At the ML-r2SCAN with hybrid band edges level, the GaAs/a-La0.7Ta0.3O1.8 interface (remark: a learned potential made the glass; this method failed a lab check) shows a ΔE_c (La0.7Ta0.3O1.8 minus GaAs) of 2.0 eV.